## Bi2NiGe [P21/m, no. 11]
ML-DFT-r2SCAN results
fraction of incident sunlight absorbed by an opaque specimen: 34.2 %

## Mg2RhZn3 [R-3m, no. 166]
ML-DFT-r2SCAN results
fraction of incident sunlight absorbed by an opaque specimen: 38.8 %

## Sr5Ag5Y2 [C2/m, no. 12]
ML-DFT-r2SCAN results
fraction of incident sunlight absorbed by an opaque specimen: 36.2 %

## LaCu2Al9 [I41/amd]
ML-DFT-r2SCAN results
fraction of incident sunlight absorbed by an opaque specimen: 21.9 %

## Nb4MoMn5 [P4/mmm, no. 123]
ML-DFT-r2SCAN results
fraction of incident sunlight absorbed by an opaque specimen: 38.2 %

## CaPt2Ge [Pmm2, no. 25]
ML-DFT-r2SCAN results
fraction of incident sunlight absorbed by an opaque specimen: 43.4 %

## MgTaB4 [Immm, no. 71]
ML-DFT-r2SCAN results
fraction of incident sunlight absorbed by an opaque specimen: 47.0 %

## Zr4RhZn [F-43m, no. 216]
ML-DFT-r2SCAN results
fraction of incident sunlight absorbed by an opaque specimen: 38.3 %

## BaSc4In5 [P4/mmm, no. 123]
ML-DFT-r2SCAN results
fraction of incident sunlight absorbed by an opaque specimen: 41.8 %

## CaPt2Zn4 [P42/mnm, no. 136]
ML-DFT-r2SCAN results
fraction of incident sunlight absorbed by an opaque specimen: 34.3 %

## Pt8In2Ga [Immm, no. 71]
ML-DFT-r2SCAN results
fraction of incident sunlight absorbed by an opaque specimen: 35.8 %

## La8Zn3Ru4Au6Se [P4/mmm]
ML-DFT-r2SCAN results
fraction of incident sunlight absorbed by an opaque specimen: 43.6 %

## Zr5MoC6 [C2/m, no. 12]
ML-DFT-r2SCAN results
fraction of incident sunlight absorbed by an opaque specimen: 51.0 %

## Ir4GaAl3 [P4/mmm]
ML-DFT-r2SCAN results
fraction of incident sunlight absorbed by an opaque specimen: 49.3 %

## Sr2Sc2Al18Si3Ir9 [I-42m]
ML-DFT-r2SCAN results
fraction of incident sunlight absorbed by an opaque specimen: 49.5 %

## Y6Rh5Ga [Immm, no. 71]
ML-DFT-r2SCAN results
fraction of incident sunlight absorbed by an opaque specimen: 39.5 %

## HfMnSi4 [P6/mmm]
ML-DFT-r2SCAN results
fraction of incident sunlight absorbed by an opaque specimen: 44.2 %

## Sn3Bi2 [Immm, no. 71]
ML-DFT-r2SCAN results
fraction of incident sunlight absorbed by an opaque specimen: 16.9 %

## NiV4Ge8 [I4/mmm, no. 139]
ML-DFT-r2SCAN results
fraction of incident sunlight absorbed by an opaque specimen: 44.9 %

## YSc4Pd5 [P4/mmm, no. 123]
ML-DFT-r2SCAN results
fraction of incident sunlight absorbed by an opaque specimen: 37.6 %

## Ir5Pt [P4/mmm, no. 123]
ML-DFT-r2SCAN results
fraction of incident sunlight absorbed by an opaque specimen: 18.7 %

## La2GaIn2Si [P-6m2, no. 187]
ML-DFT-r2SCAN results
fraction of incident sunlight absorbed by an opaque specimen: 49.1 %

## KIr4Zn2As2 [P-3m1, no. 164]
ML-DFT-r2SCAN results
fraction of incident sunlight absorbed by an opaque specimen: 49.3 %

## Li2PtZn2 [P4/mbm]
ML-DFT-r2SCAN results
fraction of incident sunlight absorbed by an opaque specimen: 27.8 %

## Mg2RhZn [Cmcm]
ML-DFT-r2SCAN results
fraction of incident sunlight absorbed by an opaque specimen: 40.6 %

## DyMn2 [P63/mmc, no. 194]
ML-DFT-r2SCAN results
fraction of incident sunlight absorbed by an opaque specimen: 45.0 %

## Lu6CuSe2 [P-62m]
ML-DFT-r2SCAN results
fraction of incident sunlight absorbed by an opaque specimen: 48.7 %

## Ni2Pt3 [Pbcn, no. 60]
ML-DFT-r2SCAN results
fraction of incident sunlight absorbed by an opaque specimen: 26.8 %

## BaCaRh2Ga4 [Amm2]
ML-DFT-r2SCAN results
fraction of incident sunlight absorbed by an opaque specimen: 39.7 %

## La4SnScTe2 [P2/m]
ML-r2SCAN+rVV10 results
fraction of incident sunlight absorbed by an opaque specimen: 57.5 %

## YNiRh4Ga2 [P4/mmm, no. 123]
ML-DFT-r2SCAN results
fraction of incident sunlight absorbed by an opaque specimen: 43.8 %

## Ge4BiPPt16 [Amm2, no. 38]
ML-DFT-r2SCAN results
fraction of incident sunlight absorbed by an opaque specimen: 40.9 %